These calculated values have been blurred a little, so none is exact.

Here the conduction-band offset (MoTe2 minus arsenene) for MoTe2 on arsenene is given by approximate r2SCAN+rVV10 with HSE06 band edges as about 0.3 eV.
In this work, the conduction-band offset (InP minus In0.625Al0.375As) for the InxAl1−xAs (x = 0.625)–InP heterointerface, coherently strained to (001)-oriented In0.5625Ga0.4375As at the approximate HSE06+SOC level is -0.02 eV.
The entry for a pair made of Sn on the Hf site and Sn on the Hf site (Sn_Hf–Sn_Hf) in monoclinic HfO2 (remark: some electrons of Sn_Hf–Sn_Hf(-4) may be the host's own; the host may rearrange around Sn_Hf–Sn_Hf(-4)) records the approximate HSE06 hybrid DFT metastable transition level (3-/4-) below Ec as 0.60 eV.
Method: approximate HSE06 hybrid DFT; property: binding energy of the complex (Hf_Al⁰ + Y_Al⁰ ⇌ (Hf_Al-Y_Al)⁰, positive = bound); structure: a pair made of Hf on the Al site and Y on the Al site (Hf_Al–Y_Al) in w-AlN; value: about 0.21 eV.
